Machine-learning estimates, not calculations

[ML-estimated HSE06] rutile GeO2 (P42/mnm), Be on Ge's site next to N on O's site (remark: shallow levels aren't counted): (3-/2-) charge transition level above the VBM = 3.59 eV
[surrogate HSE06] Cu2O (Pn-3m), P-for-O substitution paired with the O self-interstitial (remark: shallow levels aren't counted): (2+/3+) charge transition level above the VBM = 0.19 eV
[ML-HSE06] wurtzite BeO (P6_3mc), La-for-Be substitution paired with an O monovacancy (remark: shallow levels aren't counted): (2-/-) charge transition level above the VBM = 8.31 eV
[ML-HSE06] HfZrO4 (Pc), Lu on Hf's site next to interstitial K, an ordered alloy (remark: shallow levels aren't counted): (2-/0) charge transition level above the VBM = 5.42 eV